Neither calculated nor measured, every value below is a machine-learned model's estimate of what the named method would find. Some random noise has been added.

Method: ML-r2SCAN; property: segregation energy (dopant energy at the best interface site minus that inside the semiconductor); structure: an interstitial vanadium atom in the interfacial region of NiGe/SiGe(001) (remark: an idealized interface); value: -1.5 eV.
Within ML-HSE06, the attachment energy (one extra neutral interstitial joining a neutral cluster, positive if bound) for the vacancy-centred As2V cluster in germanium after capturing a single C interstitial comes to 2.66 eV.
At the ML-HSE06 level, the association energy (energy released on pairing, with all species neutral) for a defect pair in Si (Fd-3m) with an extra S atom between lattice sites next to a single Cd atom replacing Si is about 1.4 eV.
For the pair binding energy (energy of the isolated neutral defects minus that of the neutral pair) of the Sc interstitial with one Pd atom in place of a host In atom as its nearest neighbour in InP (F-43m), ML-HSE06 yields about 1.7 eV.
Using ML-r2SCAN+rVV10, we find that the work of adhesion (energy per area to part the interface into relaxed surfaces, leaving the impurity where the energy is lower) for a film of TiN(001) on HfSi(111) (FeB structure) with an amount of O equivalent to 0.41 ML at the interface (remark: this method has passed no lab check, and failed one on pairs that react) is 1.4 J/m².
The predicted association energy (energy released on pairing, with all species neutral) for substitutional Cd on the Ge site next to an interstitial Na atom in quartz-type GeO2, using ML-HSE06, is 5.19 eV.
Modelling Nb(110) on rock salt-type TiN(001) with Al at a dose of 1.2e15 cm^-2 between them (remark: this method has passed no lab check, and failed one on pairs that react) with ML-r2SCAN+rVV10, one finds that the work of separation (relaxed separated slabs minus the joined interface, per unit area, with the impurity on its preferred side) is 1.72 J/m².
For the segregation energy per dopant atom of an interstitial O atom sitting between the Na (bcc) film and the Ge(110) surface (remark: an idealized interface), ML-r2SCAN yields about -1.8 eV.
With ML-r2SCAN, the dopant segregation energy for an extra Co atom between lattice sites at the interface between Tl and SiGe(110) (remark: an idealized interface) is -0.87 eV.
